Values estimated by a neural network for possibly hypothetical materials (not calculations).

Formula	Symmetry	System	Method	Remark	Result
monoclinic Zn<sub>2</sub>Sn<sub>2</sub>Sb<sub>3</sub>As	C2, #5	Al at the Zn position	an ML model of the study of a defect (r2SCAN+rVV10, against HSE06's band edges)	further charges may be stable	defect formation energy (DFE) with E<sub>F</sub> at the center of the band gap, under defect-favoring growth conditions 0.5 eV
Hg2MgSiSeS3	Cm	-	ML-r2SCAN, without spin-orbit coupling, over all directions	-	m<sub>e</sub>* 0.24 m_e
orthorhombic Ho<sub>3</sub>Al<sub>6</sub>Ni<sub>2</sub>Pd	Cmcm, #63	-	ML-DFT-r2SCAN	-	modulus of elasticity in shear 65 GPa
orthorhombic Y<sub>6</sub>MgPt<sub>2</sub>	Immm, #71	-	ML-DFT-r2SCAN	-	predicted energy band gap 0.0 eV
ZrC(100) [Fm-3m]/Na<sub>3</sub>OCl(100) [Pm-3m] interface	-	-	ML-r2SCAN+rVV10	this method failed a lab check	ideal work of separation 1.2 J/m2
tetragonal Rh<sub>2</sub>TaAl	P4/mmm, #123	-	ML-DFT-r2SCAN	-	predicted energy band gap 0.0 eV
monoclinic Ba<sub>14</sub>Ge<sub>7</sub>Pd<sub>5</sub>Rh<sub>8</sub>	P2/m, #10	-	ML-r2SCAN+rVV10	-	predicted energy band gap 0.0 eV
orthorhombic RbZn<sub>6</sub>In<sub>5</sub>Pt<sub>8</sub>	I222, #23	-	ML-DFT-r2SCAN	-	predicted energy band gap 0.0 eV
orthorhombic Mg<sub>5</sub>In<sub>2</sub>Co<sub>3</sub>Au<sub>2</sub>	Pmm2, #25	-	ML-DFT-r2SCAN	-	Drude plasma energy ħΩ_p 3.1 eV
Sc2MoO6	P212121	-	ML-DFT-HSE06	without LO-TO splitting	highest phonon wavenumber at q = 0 (without LO–TO splitting) 875 cm⁻¹
amorphous Ag47Si38S15	-	-	ML-r2SCAN+rVV10	a learned potential made the glass	dens. 6.0 g/cm^3
NiSi<sub>2</sub>(110) [Fm-3m]/RbTbS<sub>2</sub>(10-11) [R-3m]	-	-	ML-r2SCAN+rVV10 with HSE06 band edges	this method failed a lab check; 4f levels left out	n-type Schottky barrier height 1.1 eV
orthorhombic Ti<sub>4</sub>MnRh<sub>5</sub>	Pmmm, #47	(001) surface plane	ML-DFT-r2SCAN	-	γ<sub>surf</sub> 2.1 J/m2
orthorhombic LaPd<sub>2</sub>Si	Cmcm, #63	(100) surface plane	ML-DFT-r2SCAN	-	E<sub>vac</sub> − E<sub>F</sub> 3.6 eV
tetragonal CaY<sub>2</sub>Ag<sub>3</sub>	P4/mmm, #123	(100) surface plane	ML-DFT-r2SCAN	-	γ<sub>surf</sub> 1.1 J/m2
LaZn<sub>5</sub> contact on AlSb(110)	-	-	ML-DFT-r2SCAN	-	interfacial energy 0.4 J/m2